Estimates for ideal, clean interfaces

We ran ML-estimated r2SCAN+rVV10 on a film of cubic PbTiO3 (110) on cubic RbGeI3 (110) and found that its work of separation (WoS) is 0.28 J m-2.
When Fm-3m Ag(111) on Pmmn Ag3Sn(100) is calculated with ML-estimated r2SCAN+rVV10, the work of separation (WoS) is 2.13 J m-2.
When a film of cubic YH2 (111) on tetragonal TiGa3 (001) is calculated with ML-estimated r2SCAN+rVV10, the work of separation (WoS) is 1.9 J m-2.
When F-43m SiGe(110) on Pca21 Bi2MoO6(120) is calculated with ML-estimated r2SCAN+rVV10, the work of separation (WoS) is 1.36 J m-2.
We ran ML-estimated r2SCAN+rVV10 on P63/mcm Hf5Si3(10-11) on P63/mmc Pm(0001) and found that its work of separation (WoS) is 2.65 J m-2.
When a film of body-centered tetragonal In (110) on monoclinic NbTe2 (20-1) is calculated with ML-estimated r2SCAN+rVV10, the work of separation (WoS) is 0.61 J m-2.
When Fm-3m LaBi(100) on P63/mmc Nb2AlC(10-10) is calculated with ML-estimated r2SCAN+rVV10, the work of separation (WoS) is 1.35 J m-2.
When a film of α-Th (111) on rhombohedral RbErS2 (10-11) is calculated with ML-estimated r2SCAN+rVV10 (remark: this method failed a lab check: work of separation), the work of separation (WoS) is 1.04 J m-2.
When a film of trigonal SiTe2 (10-10) on MAX-phase V2GaC (0001) is calculated with ML-estimated r2SCAN+rVV10, the work of separation (WoS) is 2.88 J m-2.
When Pm-3m Ti3AlC(110) on Fm-3m Rb2O(110) is calculated with ML-estimated r2SCAN+rVV10 (remark: this method failed a lab check: work of separation), the work of separation (WoS) is 1.64 J m-2.
When a film of tetragonal Ti5Si4 (001) on cubic CaO (100) is calculated with ML-estimated r2SCAN+rVV10 (remark: this method failed a lab check: work of separation), the work of separation (WoS) is 1.41 J m-2.
When a film of orthorhombic Pd3Te2 (010) on wurtzite-stannite Cu2MgSiSe4 (010) is calculated with ML-estimated r2SCAN+rVV10 (remark: this method failed a lab check: work of separation), the work of separation (WoS) is 0.74 J m-2.